These calculated values have been blurred a little, so none is exact

Calculations on the Nb_Zr-Y_Zr complex in monoclinic ZrO2 with approximate HSE06 yield a binding energy associated with Nb_Zr(0) + Y_Zr(-1) → Nb_Zr–Y_Zr(-1) of -0.19 eV. Calculations on the Li_Zn substitutional defect adjacent to a vacant Zn site in wurtzite ZnO with approximate HSE06 (remark: a level of Li_Zn(0) may be missing; Li_Zn probably holds its hole too weakly here) yield a neutral-state association energy of 0.71 eV. With approximate HSE06, we obtain for the nearest-neighbour configuration of the F_O substitutional defect and Al on the Hf sublattice in HfO2 (space group Pca21) a binding energy (positive if they attract) (Al_Hf(0) + F_O(+1) → Al_Hf–F_O(+1)) of 0.16 eV. Calculations on a complex of a N_O substitution and S at an O site in α-quartz SiO2 with approximate HSE06 yield a binding energy associated with N_O(0) + S_O(+1) → N_O–S_O(+1) of 1.71 eV. Calculations on Al on the Ge sublattice with Al at a site normally held by Ge as its nearest neighbour in rutile GeO2 with approximate HSE06 yield an association energy for Al_Ge(0) + Al_Ge(0) → Al_Ge–Al_Ge(0) of 0.37 eV. With approximate HSE06, we obtain for a nearest-neighbor pair of a Ti_Hf substitution and a La_Zr substitution in HfZrO4 (space group Pc) (an ordered alloy) (remark: the host may rearrange around La_Zr–Ti_Hf(+1)) an energy released by the reaction La_Zr(0) + Ti_Hf(+1) → La_Zr–Ti_Hf(+1) of 0.65 eV. Calculations on Ca on Ga's site next to a vacancy of Ga in wurtzite GaN with approximate HSE06 (remark: the host may rearrange around Ca_Ga–v_Ga(0); Ca_Ga–v_Ga can rearrange into a lower defect) yield a stabilization energy of the pair in Ca_Ga(-1) + v_Ga(+1) → Ca_Ga–v_Ga(0) of 1.93 eV. With approximate HSE06, we obtain for an Al_Ga substitution paired with substitutional Fe on the Ga sublattice in β-Ga2O3 a binding energy when E_F lies at the conduction band's bottom of -0.3 eV. Calculations on Si on the Ga site paired with substitutional Te on the As sublattice in zinc-blende GaAs with approximate HSE06 yield a binding energy of the +2 complex of -0.41 eV. With approximate HSE06, we obtain for a nearest-neighbor pair of a F_i interstitial and a missing Ge atom in zinc-blende SiGe (an ordered alloy) (remark: v_Ge–F_i can rearrange into a lower defect; v_Ge(-1) can rearrange into a lower defect; F_i can rearrange into a lower defect) a binding energy when E_F lies at mid-gap of 2.78 eV. With approximate HSE06, we obtain for P on Si's site next to a vacancy of C in 3C-SiC a binding energy (positive if they attract) (Fermi level at mid-gap) of -0.28 eV. Calculations on Si on B's site next to a vacancy of N in cubic BN with approximate HSE06 (remark: v_N can rearrange into a lower defect) yield a stabilization energy of the pair in Si_B(+1) + v_N(-1) → Si_B–v_N(0) of 4.42 eV. With approximate HSE06, we obtain for a nearest-neighbor pair of a H atom at an interstitial site and a vacancy on the Si site in hafnon, HfSiO4 (remark: the host may rearrange around v_Si–H_i(+1); v_Si(0) can rearrange into a lower defect; v_Si can rearrange into a lower defect) a binding energy (positive if they attract) (v_Si(0) + H_i(+1) → v_Si–H_i(+1)) of 2.53 eV. Calculations on a complex of C on the O site and a Si_Al substitution in α-Al2O3 with approximate HSE06 (remark: C_O–Si_Al(+5) has rearranged away from the named sites; C_O–Si_Al(+5) may not be converged; the host may rearrange around C_O–Si_Al(+5); C_O(+4) may not be converged) yield a binding energy of the pair in charge state +5 of -1.26 eV. Calculations on a complex of substitutional O on the S sublattice and P in place of one S atom in bulk 2H-MoS2 with approximate HSE06 yield a complex binding energy for total charge 0 of 0.17 eV. With approximate HSE06, we obtain for a Li_Al substitution beside Li in place of one Al atom in wurtzite AlN (space group P63mc) (remark: Li_Al–Li_Al can rearrange into a lower defect) a binding energy for Li_Al(-2) + Li_Al(-1) → Li_Al–Li_Al(-3) of -0.56 eV. With approximate HSE06, we obtain for Pt on Si's site next to Se on Si's site in Si-I an association energy for Pt_Si(0) + Se_Si(+2) → Pt_Si–Se_Si(+2) of 1.02 eV. Calculations on Ga at a Sn site next to Na substituting for Sn in tetragonal SnO with approximate HSE06 yield an equilibrium binding energy at the conduction band's bottom of -0.32 eV. With approximate HSE06, we obtain for a vacancy of O next to interstitial H in rock-salt MgO a binding energy when E_F lies at the valence band's top of -1.17 eV. Calculations on a nearest-neighbor pair of an extra, interstitial H atom and O at a N site in β-Si3N4 with approximate HSE06 (remark: the host may rearrange around O_N–H_i(0)) yield a binding energy evaluated at mid-gap of 2.15 eV. With approximate HSE06, we obtain for Si occupying one In site adjacent to the Si-on-In substitution in bixbyite In2O3 a binding energy of the +3 complex of 0.87 eV.